# Estimates from a network trained on simulations for real and hypothetical materials

Crystal	Symmetry	Case	Theory	Remark	(0/1+) donor level above the valence band [eV]
AlGaCaSe<sub>4</sub>	I-4, #82	selenium-on-gallium antisite	ML-r2SCAN with HSE06 band edges	further charges may be stable	1.2
BaZn2O3	Immm	F on O's site	ML-r2SCAN with HSE06 band edges	further charges may be stable	3.1
Cd<sub>3</sub>MgSe<sub>4</sub>	I-42m, #121	cadmium-on-magnesium antisite	ML-HSE06	further charges may be stable	0.0
CdMgGe<sub>2</sub>P<sub>4</sub>	I-4, #82	phosphorus vacancy	ML-HSE06	further charges may be stable	0.6
HgMg<sub>2</sub>Se<sub>3</sub>	Cc, #9	substitutional tin on the magnesium site	ML-DD-RSH-CAM	further charges may be stable	2.1
BaCd<sub>3</sub>O<sub>4</sub>	Cmmm, #65	substitutional terbium on the barium site	ML-HSE06	further charges may be stable; 4f levels left out	1.4
BaAs<sub>2</sub>O<sub>6</sub>	C2/c, #15	interstitial oxygen	ML-HSE06	further charges may be stable	1.5
RbSb<sub>2</sub>	C2/m, #12	substitutional nitrogen on the antimony site	ML-HSE06	further charges may be stable	0.0